Within ML-r²SCAN with HSE06 band edges, Sb on Ge's site in Ag2MgGeS4 in I-4 (in the growth that favours it most) (remark: further charges may be stable) is found to have a formation energy with the Fermi level at midgap of 0.94 eV.

H_{i} in BeGeSi2As2 in No. 36 was studied in an ML model of the study of a defect (r²SCAN, against HSE06's band edges) (remark: further charges may be stable), where its defect formation energy for a midgap Fermi level, minimized over the allowed atomic chemical potentials equals 1.81 eV.

V_{Te} in TiBe4PoTe3S2 in No. 1 (optimal growth conditions for forming the defect) was studied in ML-r²SCAN+rVV10 with HSE06 band edges (remark: further charges may be stable), where its formation energy with the Fermi level at midgap equals 2.86 eV.

Within ML-r²SCAN with HSE06 band edges, V_{Sm} in CsSmW2O8 in No. 15 (optimal growth conditions for forming the defect) (remark: further charges may be stable) is found to have a formation energy with the Fermi level at midgap of 3.39 eV.

Ni_{i} in ordered K0.5Na0.5NiO2 in No. 1 (optimal growth conditions for forming the defect) was studied in ML-r²SCAN with HSE06 band edges (remark: further charges may be stable), where its formation energy with the Fermi level at midgap equals 1.71 eV.

Within ML-r²SCAN with HSE06 band edges, F on O's site in SrMoO4 in I41/a (in the growth that favours it most) (remark: further charges may be stable) is found to have a formation energy with the Fermi level at midgap of 0.30 eV.

Interstitial H in MgZrO3 in R3c was studied in an ML model of the study of a defect (r²SCAN, against HSE06's band edges) (remark: further charges may be stable), where its defect formation energy for a midgap Fermi level, minimized over the allowed atomic chemical potentials equals 0.95 eV.

Sb_{In} in InSb3O6 in No. 148 (optimal growth conditions for forming the defect) was studied in ML-r²SCAN with HSE06 band edges (remark: further charges may be stable), where its formation energy with the Fermi level at midgap equals 0.47 eV.

Ca_{i} in ordered ZnSe0.25S0.75 in No. 160 was studied in an ML model of the study of a defect (r²SCAN, against HSE06's band edges) (remark: further charges may be stable), where its defect formation energy for a midgap Fermi level, minimized over the allowed atomic chemical potentials equals 2.69 eV.

Within ML-r²SCAN with HSE06 band edges, N_{Se} in BaCuScSe3 in No. 63 (optimal growth conditions for forming the defect) (remark: further charges may be stable) is found to have a formation energy with the Fermi level at midgap of 1.99 eV.

Pt_{i} in BeSiO3 in No. 72 was studied in an ML model of the study of a defect (r²SCAN, against HSE06's band edges) (remark: further charges may be stable), where its defect formation energy for a midgap Fermi level, minimized over the allowed atomic chemical potentials equals 5.21 eV.

Within ML-r²SCAN with HSE06 band edges, Er_{Ga} in ordered GaAs0.875P0.125 in No. 216 (optimal growth conditions for forming the defect) (remark: further charges may be stable) is found to have a formation energy with the Fermi level at midgap of 2.22 eV.

Within an ML model of the study of a defect (r²SCAN, against HSE06's band edges, with one trapped carrier's self-interaction removed), Al_{Ga} in MgGaAlO4 in No. 91 (remark: further charges may be stable) is found to have a defect formation energy for a midgap Fermi level, minimized over the allowed atomic chemical potentials of -0.10 eV.

Na_{i} in P4ON6 in No. 58 (optimal growth conditions for forming the defect) was studied in ML-r²SCAN with HSE06 band edges (remark: further charges may be stable), where its formation energy with the Fermi level at midgap equals 1.85 eV.

Within an ML model of the study of a defect (r²SCAN, against HSE06's band edges, with one trapped carrier's self-interaction removed), Mg_{Sn} in orthorhombic calcium tin oxide (remark: further charges may be stable) is found to have a defect formation energy for a midgap Fermi level, minimized over the allowed atomic chemical potentials of 1.81 eV.

N_{In} in CdIn9AgTe3S6 in No. 46 (optimal growth conditions for forming the defect) was studied in ML-r²SCAN+rVV10 with HSE06 band edges (remark: further charges may be stable), where its formation energy with the Fermi level at midgap equals 3.68 eV.

Within ML-r²SCAN with HSE06 band edges, V_{Si} in lutetium pyrosilicate in No. 12 (optimal growth conditions for forming the defect) (remark: further charges may be stable) is found to have a formation energy with the Fermi level at midgap of 6.38 eV.

V_{Ca} in Ca3TiO5 in No. 123 (optimal growth conditions for forming the defect) was studied in ML-r²SCAN with HSE06 band edges (remark: further charges may be stable), where its formation energy with the Fermi level at midgap equals 0.47 eV.

Interstitial H in CaCdHf2O6 in Pmc21 (in the growth that favours it most) was studied in ML-r²SCAN with HSE06 band edges (remark: further charges may be stable), where its formation energy with the Fermi level at midgap equals 0.55 eV.

Se_{Mg} in ordered MgTe0.25Se0.75 in No. 215 (optimal growth conditions for forming the defect) was studied in ML-r²SCAN+rVV10 with HSE06 band edges (remark: further charges may be stable), where its formation energy with the Fermi level at midgap equals 2.76 eV.

Bi_{Se} in MgSe2 in No. 205 (optimal growth conditions for forming the defect) was studied in ML-r²SCAN with HSE06 band edges (remark: further charges may be stable), where its formation energy with the Fermi level at midgap equals 2.63 eV.

Mg on Li's site in Li3PO4 in Pmn21 (in the growth that favours it most) was studied in ML-r²SCAN with HSE06 band edges (remark: further charges may be stable), where its formation energy with the Fermi level at midgap equals 0.24 eV.

Within ML-r²SCAN+rVV10 with HSE06 band edges, Se_{As} in Ba2Sr3As4 in No. 14 (optimal growth conditions for forming the defect) (remark: further charges may be stable) is found to have a formation energy with the Fermi level at midgap of 0.25 eV.

Within ML-r²SCAN with HSE06 band edges, Cl_{O} in rubidium tantalate in No. 12 (optimal growth conditions for forming the defect) (remark: further charges may be stable) is found to have a formation energy with the Fermi level at midgap of 0.01 eV.

Ge on P's site in Mg2PN3 in Cmc21 was studied in an ML model of the study of a defect (r²SCAN, against HSE06's band edges, with one trapped carrier's self-interaction removed) (remark: further charges may be stable), where its defect formation energy for a midgap Fermi level, minimized over the allowed atomic chemical potentials equals 0.29 eV.

V_{Hg} in ordered HgGeAs0.5P1.5 in No. 5 (optimal growth conditions for forming the defect) was studied in ML-r²SCAN with HSE06 band edges (remark: further charges may be stable), where its formation energy with the Fermi level at midgap equals 1.48 eV.

Within ML-r²SCAN with HSE06 band edges, Zn vacancy in BaCaZnP2 in Cmc21 (in the growth that favours it most) (remark: further charges may be stable) is found to have a formation energy with the Fermi level at midgap of 1.26 eV.

Within ML-r²SCAN with HSE06 band edges, V_{In} in KMg2InS4 in No. 121 (optimal growth conditions for forming the defect) (remark: further charges may be stable) is found to have a formation energy with the Fermi level at midgap of 2.89 eV.

Within ML-r²SCAN with HSE06 band edges, La on Ca's site in CaGeSiO5 in C2/c (in the growth that favours it most) (remark: further charges may be stable) is found to have a formation energy with the Fermi level at midgap of -0.09 eV.

Within ML-r²SCAN with HSE06 band edges, Na_{Ge} in Y4GeO8 in No. 62 (optimal growth conditions for forming the defect) (remark: further charges may be stable) is found to have a formation energy with the Fermi level at midgap of 1.60 eV.

Ag_{Si} in ordered Mg0.5Zn0.5SiAs2 in No. 82 was studied in an ML model of the study of a defect (r²SCAN, against HSE06's band edges) (remark: further charges may be stable), where its defect formation energy for a midgap Fermi level, minimized over the allowed atomic chemical potentials equals 1.89 eV.

Within ML-r²SCAN with HSE06 band edges, Zn_{i} in Zn2Ti5O12 in No. 4 (optimal growth conditions for forming the defect) (remark: further charges may be stable) is found to have a formation energy with the Fermi level at midgap of -1.36 eV.